Calculated results with some random noise added

Formula & System & Theory & Transition level below conduction band (+1/0) [eV] \\
\hline
Ge-I & complex of a substitutional In atom and a substitutional S atom & approximate HSE & 0.1 \\